# Machine-learning estimates for materials that may not exist

Crystal; Symmetry; Functional; r.m.s. Fermi speed [×10⁵ m/s]
Y4Cu3Ga; R-3m; ML-DFT-r2SCAN; 4.29
TiFeNb4; C2/m, no. 12; ML-DFT-r2SCAN; 3.45
La2Hf3Cu5; Ibam; ML-DFT-r2SCAN; 2.40
HfBeAs; P63/mmc, no. 194; ML-DFT-r2SCAN; 6.51
IrPt3Sn4; P-3m1, no. 164; ML-DFT-r2SCAN; 9.8
SrV5O8; P4/m, no. 83; ML-DFT-r2SCAN; 1.46
Co3Ni4Pt4; Immm, no. 71; ML-DFT-r2SCAN; 3.83
Mg5PdCu4; P4/mmm, no. 123; ML-DFT-r2SCAN; 10.6